However they are worded, all statements below give machine-learned estimates of the named method's results, not calculations or measurements. Some random noise has been added.

For a system consisting of the Ru(0001)/PdCoO2(01-12) (delafossite structure) interface after the addition of 7.3 atoms/nm² of Cl (remark: this method has passed no lab check, and failed one on pairs that react), the estimated r²SCAN+rVV10 relaxed separation energy per unit area is 0.4 J m-2.
System: the Mo(110)/TaN(001) (rock salt structure) boundary decorated with S impurities at 4.2e14 cm⁻² (remark: this method has passed no lab check, and failed one on pairs that react); functional: estimated r²SCAN+rVV10; relaxed work of adhesion: about 1.64 J m-2.
In the estimated r²SCAN description of Ag at an interstitial site where Y5Ge3 meets Si(111) (remark: an idealized interface), the segregation energy (best interface site versus semiconductor bulk, negative values favour pile-up) is about -2.3 eV.
The binding energy for neutral pair from neutral constituents (positive if bound) that estimated HSE assigns to the Sb_F-Li_Ca complex in CaF2 (Fm-3m) is about 4.3 eV.
For a system consisting of a selenium substitutional on sulfur complexed with an interstitial niobium atom in 2H-MoS2 (P6_3/mmc), the estimated HSE complex binding energy (neutral pair from neutral constituents, energy released on pairing) is 0.3 eV.
Here the dopant segregation energy for the Zn/Si(111) interface with one Co atom in an interstitial position (remark: an idealized interface) is given by estimated r²SCAN as -1.4 eV.
In this work, the relaxed work of separation for Cr(110) on Ta-ended TaN(0001) (tungsten carbide structure) with 10.1 atoms of Si per square nanometre between them (remark: this method has passed no lab check, and failed one on pairs that react) at the estimated r²SCAN+rVV10 level is about 3.4 J m-2.
The estimated r²SCAN+rVV10 number for the relaxed work of separation of Pt(001) on PtCoO2(11-20) (delafossite structure) with S at an areal density of 10.4 nm^-2 trapped beneath the film (remark: this method has passed no lab check, and failed one on pairs that react) is 1.9 J m-2.
The short answer is that the estimated HSE association energy (positive if bound) for neutral pair from neutral constituents for Na on Ti's site next to Te on O's site in anatase TiO2 (I41/amd) is 3.8 eV.
Modelling the defect in Si made by adding an extra Pd atom between lattice sites to the vacancy-centred BV cluster (remark: all defects neutral) with estimated HSE, one finds that the interstitial trapping energy is 4.3 eV.
We consider one Ni atom in an interstitial position at the Nb3Rh (relaxed from COD 1538197)/Si(001) interface (remark: an idealized interface), for which the estimated r²SCAN energy of segregation (dopant at the optimal interface site minus dopant in the semiconductor) is about -1.2 eV.
